Values estimated by a neural network for real and hypothetical materials

We ran ML-r2SCAN+rVV10 on the (001) face of Bi₂GaSe₄Br in C2/m, monoclinic (from the bulk band edges) and found that its ionization energy is 6.41 eV.
We ran ML-DFT-r2SCAN on the (100) face of LaTiNbAl₂O₉ in C2, monoclinic (from the bulk band edges) and found that its ionization energy is 7.17 eV.
When the (101) face of PtS in P4₂/mmc, tetragonal (from the bulk band edges) is calculated with ML-DFT-r2SCAN, the ionization energy is 5.82 eV.
We ran ML-r2SCAN+rVV10 on the (112̄0) face of YAgTeSe in R3m, rhombohedral (from the bulk band edges) and found that its ionization energy is 4.98 eV.
We ran ML-DFT-HSE06 on the (201) face of Sr₃Bi₆Mo₅S₁₂O₁₂ in C2/m, monoclinic (from the bulk band edges) and found that its ionization energy is 5.32 eV.
We ran ML-r2SCAN+rVV10 on the (101) surface of PdSb2F12 in P-1 (from the bulk band edges) and found that its ionization energy is 9.46 eV.
We ran ML-DFT-r2SCAN on the (001) face of Ag₃SnAs₇ in P2₁/m, monoclinic (from the bulk band edges) and found that its ionization energy is 4.60 eV.
We ran ML-DFT-HSE06 on the (112̄0) face of BaSn₃O₄ in R3m, rhombohedral (from the bulk band edges) and found that its ionization energy is 4.64 eV.